# Output of a DFT surrogate for possibly hypothetical materials (not calculations)

Formula; Space group; Case; Method; Remark; Result
Sr₈Ge₃Pb₉O₃₂; Cmce, no. 64; -; ML-r²SCAN+U; -; G-modulus 55 GPa
fcc scandium; -; isolated Al impurity; ML-r2SCAN; -; enthalpy of dissolution of the solute from its elemental form -1.02 eV
H₆Mn₂O₇; P1̄, no. 2; -; ML-r²SCAN+U; -; formation energy from the elements -1.34 eV atom⁻¹
CdGa₂S₄ (cadmium thiogallate); R3̄, no. 148; -; ML-r2SCAN; -; high-frequency dielectric constant ε_∞ 5.14
AlGaSb (Al fraction 0.6875)/In₀.₅Ga₀.₅As₀.₂₅P₀.₃₁₂₅Sb₀.₄₃₇₅ interface grown on InAs(110); -; -; ML-HSE06 + spin-orbit coupling; this method failed a lab check; valence band discontinuity ΔE_v (positive if higher in the first layer) 0.08 eV
RhPtCo₇Ti₈; Immm, no. 71; -; ML-r2SCAN; without LO-TO splitting; highest optical phonon frequency at Γ 301 cm⁻¹
AlZr₄C₂S; P6̄m2, no. 187; -; ML-HSE06; -; estimated energy band gap 0.00 eV
Re₂Ta₂ScC₄(101̄0); P6₃mc, no. 186; -; ML-r2SCAN; -; specific surface energy 2.47 J/m^2